Estimates, from a fitted model

Columns: ML-estimated compression modulus [GPa]; ML-estimated atomic volume [Å³]; ML-estimated highest phonon frequency [cm⁻¹]; ML-estimated thermal conductivity [W/(m K)]; ML-estimated θ_D [kelvin]
LiV$_4$Cu$_3$O$_{12}$ is 180 9.83 800 2.77 580
Ca$_{2.99}$Mg$_{0.01}$Fe$_{1.77}$Al$_{0.23}$Si$_3$O$_{12}$ (Ia-3d, cubic) is 157 10.91 968 6.8 729
Nd$_{0.77}$La$_{0.3}$S$_2$ is 75 22.6 354 1.18 300
Ca$_2$TaBO$_6$ is 135 11.89 1241 2.96 495
BaZn$_2$Bi$_2$ (P-3m1, trigonal) is 42.3 29.9 157 1.59 180
Mg$_{0.48}$Ga$_{1.52}$O$_3$ is 163 10.86 771 8.7 547
LaP12Pd4 is 123 17.08 464 4.94 405
SrCrBO4 (Pnma) is 119 11.41 1263 3.53 547
Zr$_{0.96}$Ce$_{0.04}$O$_2$ is 171 11.51 728 6.0 556
MgAsRh is 118 16.17 308 8.5 308
Rb2SnMo3O12 (C2/c) is 29.4 17.43 979 1.88 250
YGe$_{1.47}$Pb$_{0.2}$ (P6/mmm, hexagonal) is 75 21.6 246 8.5 276
HBiTe is 26.6 23.9 1192 1.69 148
Ti$_{1.7}$Zr$_{0.3}$SnC is 150 15.16 610 28.0 477
ScB$_2$I$_2$ is 39.0 21.2 995 13.8 244
CeFe2Pd5 is 148 15.83 239 18.1 283